# Properties predicted by machine learning for known or invented materials (not calculations)

Calculations on V_Sr× in rhombohedral KTlSr2Cl6 (R3) (Sr-rich) with ML-r2SCAN+rVV10 yield an E_f of 9.0 eV.
Calculations on V_Pd× in hexagonal CaPt2Pd (P6_3/mmc) (Pd-rich) with ML-r2SCAN yield an E_f of 0.9 eV.
With ML-r2SCAN, we obtain for Vac_Sn× in hexagonal V2Sn (P6_3/mmc) (Sn-rich) an E_f of 2.5 eV.
Calculations on a neutral Ti vacancy in Ti3W2O12 (Pbcn) (Ti-rich) with ML-r2SCAN yield an E_f of 14.2 eV.
Calculations on V_Se× in rhombohedral MgMn2AlCr3Se10 (R-3m) (Se-rich) with ML-r2SCAN yield an E_f of 2.4 eV.
Calculations on V_Cl× in monoclinic C8H5BrCl3N3 (P2_1/m) (Cl-rich) with ML-r2SCAN+rVV10 yield an E_f of 2.4 eV.
Calculations on V_Pt× in orthorhombic CaPtP (Pmc2_1) (Pt-rich) with ML-r2SCAN yield an E_f of 1.8 eV.
With ML-r2SCAN, we obtain for a neutral O vacancy in SrRbSn2O6 (Pmn21) (O-rich) an E_f of 0.0 eV.
With ML-r2SCAN+U, we obtain for V_Zn× in cubic Zn2GeO4 (Fd-3m) (Zn-rich) an E_f of 6.3 eV.
Calculations on V_Ga× in orthorhombic MgGa (Amm2) (Ga-rich) with ML-r2SCAN yield an E_f of 0.6 eV.
Calculations on V_Sn× in tetragonal K2CaSnS4 (I-42m) (Sn-rich) with ML-r2SCAN+rVV10 yield an E_f of 4.4 eV.
With ML-r2SCAN, we obtain for a neutral N vacancy in Sr3WN4 (Pmn21) (N-rich) an E_f of 3.2 eV.
Calculations on V_S× in monoclinic W26S53 (Cm) (S-rich) with ML-r2SCAN+rVV10 yield an E_f of 2.8 eV.
Calculations on V_Ag× in tetragonal Ag2MgGeS4 (I-4) (Ag-rich) with ML-r2SCAN yield an E_f of 1.1 eV.
With ML-r2SCAN, we obtain for V_O× in monoclinic Ni2FeReO6 (P2_1/c) (O-rich) an E_f of 3.9 eV.
Calculations on Vac_Os× in rhombohedral VOsRh6 (R-3m) (Os-rich) with ML-r2SCAN yield an E_f of 1.7 eV.